Estimates for ideal, clean interfaces

{"compound": "P31c Si3N4(10-10)/Pnma YScO3(100)", "method": "ML-predicted r2SCAN+rVV10", "work of separation [J/m²]": 3.04}
{"compound": "Fm-3m Al(111)/Pm-3m LaPb3(111)", "method": "ML-predicted r2SCAN+rVV10", "work of separation [J/m²]": 1.27}
{"compound": "P-6m2 WC(11-20) on Cmc21 Zn2PN3(100)", "method": "ML-predicted r2SCAN+rVV10", "remark": "this method failed a lab check: work of separation", "work of separation [J/m²]": 2.05}
{"compound": "P6/mmm SrAg5(0001)/P-6m2 NbN(10-11)", "method": "ML-predicted r2SCAN+rVV10", "work of separation [J/m²]": 2.36}